ScNiSi/AlN(000$\bar{1}$) interface by ML-r²SCAN → interface energy 1.9 J/m²